# A fitted model's guesses for possibly hypothetical materials (not calculations)

| formula | theory | remark | hole barrier from the first layer into the second [eV] |
|---|---|---|---|
| β-AlGaO₃/β-Al₀.₂₅In₀.₅Ga₁.₂₅O₃ grown on β-Al₀.₅Ga₁.₅O₃(2̄01) | an ML model of a dielectric-dependent hybrid + spin-orbit coupling | this method failed a lab check | -0.60 |
| K0.5Ag0.5SbO3/KTa0.25Nb0.75O3 on KTa0.25Nb0.75O3(001) | an ML model of a dielectric-dependent hybrid + spin-orbit coupling | this method failed a lab check | 0.45 |
| NaTa0.25Nb0.75O3/Sr0.5Pb0.5HfO3 on Ca0.5Pb0.5Zr0.5Ge0.5O3(001) | an ML model of a dielectric-dependent hybrid + spin-orbit coupling | this method failed a lab check | -0.89 |
| BiAlO₃/Ca₀.₅Sr₀.₅HfO₃ grown on PbHfO₃(001) | an ML model of a dielectric-dependent hybrid + spin-orbit coupling | this method failed a lab check | 1.09 |
| Ca₀.₅Ba₀.₅HfO₃/CaZrO₃ grown on BaSnO₃(001) | an ML model of a dielectric-dependent hybrid + spin-orbit coupling | this method failed a lab check | -0.05 |
| β-Ga₀.₇₅Al₁.₂₅O₃/β-In₀.₅Al₁.₅O₃ grown on β-Al₀.₇₅In₀.₂₅GaO₃(001) | an ML model of a dielectric-dependent hybrid + spin-orbit coupling | this method failed a lab check | 0.04 |
| CaSnO3/SrSnO3 on PbSnO3(001) | an ML model of a dielectric-dependent hybrid + spin-orbit coupling | this method failed a lab check | -0.04 |
| Ca₀.₅Sr₀.₅HfO₃/PbGeO₃ grown on NaSbO₃(001) | an ML model of a dielectric-dependent hybrid + spin-orbit coupling | this method failed a lab check | -1.05 |
| Pb₀.₅Ba₀.₅TiO₃/Na₀.₅K₀.₅SbO₃ grown on BaSn₀.₂₅Ge₀.₇₅O₃(001) | an ML model of a dielectric-dependent hybrid + spin-orbit coupling | this method failed a lab check | 1.45 |
| β-In₀.₅Al₀.₅GaO₃/β-AlGa₀.₇₅In₀.₂₅O₃ grown on β-In₀.₅Ga₁.₅O₃(001) | an ML model of a dielectric-dependent hybrid + spin-orbit coupling | this method failed a lab check | 0.28 |
| PbSnO3/BaZr0.5Ti0.5O3 on La0.5Y0.5ScO3(001) | an ML model of a dielectric-dependent hybrid + spin-orbit coupling | this method failed a lab check | 0.62 |
| LaLuO₃/LaScO₃ grown on BiInO₃(001) | an ML model of a dielectric-dependent hybrid + spin-orbit coupling | this method failed a lab check | 0.32 |